Values estimated by a neural network for known or invented materials (not simulated directly)

Pt$_{2}$Mg$_{5}$ (#15), (20$\bar{1}$) face
functional: ML-DFT-r2SCAN
surface energy γ: 1.06 J/m2

Cu$_{6}$AlIr$_{5}$ (#65)
functional: ML-DFT-r2SCAN
enthalpy of formation: -0.04 eV/atom

RhRuTe (P21/c)
functional: ML-r2SCAN+rVV10
estimated E$_{gap}$: 0.00 eV

Al$_{0.9375}$Ga$_{0.0625}$Sb–In$_{0.875}$Al$_{0.125}$As heterointerface, strained to InAs (110)
functional: ML-HSE06 with spin–orbit coupling
remark: this method failed a lab check
VBO (Al$_{0.9375}$Ga$_{0.0625}$Sb − In$_{0.875}$Al$_{0.125}$As): 0.35 eV

Rb$_{2}$W$_{3}$O$_{9}$(TeO$_{3}$) (#38)
functional: ML-DFT-r2SCAN
estimated E$_{gap}$: 2.73 eV

Gd$_{2}$Sc$_{2}$TaO$_{7}$ (#75)
functional: ML-DFT-r2SCAN
shear modulus μ: 79 GPa

Tm$_{3}$Cu$_{4}$Sn$_{4}$ (#12), (131) face
functional: ML-RPBE
RPBE adsorption energy of O: -1.55 eV

MgS$_{0.5625}$Te$_{0.4375}$–In$_{0.25}$Ga$_{0.75}$Sb heterointerface, strained to InP (001)
functional: ML-HSE06 with spin–orbit coupling
remark: this method failed a lab check
VBO (MgS$_{0.5625}$Te$_{0.4375}$ − In$_{0.25}$Ga$_{0.75}$Sb): -1.87 eV

Mn$_{3}$Ag/a-Al$_{2}$O$_{3}$ gate stack
functional: ML-DFT-r2SCAN
remark: a learned potential made the glass; this method failed a lab check
EWF: 4.10 eV

Ga$_{11}$Ge$_{29}$Te$_{60}$ glass
functional: ML-r2SCAN with HSE06's shift
remark: a learned potential made the glass; this method failed a lab check
estimated Tauc optical gap: 0.54 eV

MgNi$_{2}$Si$_{2}$ (#164)
functional: ML-DFT-r2SCAN
enthalpy of formation: -0.42 eV/atom

La$_{2}$Fe$_{2}$Ge (#15)
functional: ML-DFT-r2SCAN
estimated E$_{gap}$: 0.00 eV

(La$_{2}$O$_{3}$)$_{0.377}$(SiO$_{2}$)$_{0.462}$(Al$_{2}$O$_{3}$)$_{0.162}$ glass
functional: ML-DFT-r2SCAN
remark: a learned potential made the glass
estimated E$_{g}$ including tail states: 4.40 eV

Mn3CoGa (R-3m), (11-23) surface
functional: ML-DFT-r2SCAN
surface energy γ: 1.76 J/m2

BaHf$_{0.5}$Sn$_{0.5}$O$_{3}$–Ca$_{0.5}$Pb$_{0.5}$HfO$_{3}$ heterointerface, strained to KNbO$_{3}$ (001)
functional: an ML model of a dielectric-dependent hybrid with spin–orbit coupling
remark: this method failed a lab check
VBO (BaHf$_{0.5}$Sn$_{0.5}$O$_{3}$ − Ca$_{0.5}$Pb$_{0.5}$HfO$_{3}$): -1.53 eV

Hg2B2Te5 (C2), (40-3) surface
functional: ML-DFT-r2SCAN
*CO adsorption energy ΔE from r2SCAN: -0.61 eV

Si$_{0.42}$Sc$_{0.39}$Al$_{0.13}$La$_{0.06}$O$_{1.022}$N$_{0.459}$ glass
functional: ML-DFT-r2SCAN
remark: a learned potential made the glass
estimated E$_{g}$ including tail states: 3.16 eV

Sc3N4 (P4/mnc), neutral Sc vacancy, Sc-rich
functional: ML-DFT-r2SCAN
ΔE$_{f}$: 6.45 eV

(SiO$_{2}$)$_{0.627}$(SrO)$_{0.184}$(Al$_{2}$O$_{3}$)$_{0.081}$(CaO)$_{0.108}$ glass
functional: ML-r2SCAN+rVV10
remark: a learned potential made the glass
mass density (ρ): 2.90 g/cc

Si$_{0.42}$Al$_{0.33}$Ta$_{0.25}$O$_{1.401}$N$_{0.372}$ glass
functional: an ML model of a learned potential
mass density (ρ): 4.12 g/cc

hexagonal GaN(11$\bar{2}$0) with a cubic Ca(110) overlayer
functional: ML-r2SCAN+rVV10 with HSE06 band edges
remark: this method failed a lab check
n-type SBH: 1.12 eV

Sr2Pd4Ge3Si (P-4m2)
functional: ML-DFT-r2SCAN
plasma frequency: 4.88 eV

Mo(110) coating on Mo$_{5}$Si$_{3}$(101)
functional: ML-r2SCAN+rVV10
remark: this method failed a lab check
interface separation energy: 4.87 J/m2

As$_{13}$Sb$_{23}$Te$_{22}$Se$_{42}$ glass
functional: ML-r2SCAN+D3
remark: a learned potential made the glass
estimated electronic band gap ignoring tail states: 1.21 eV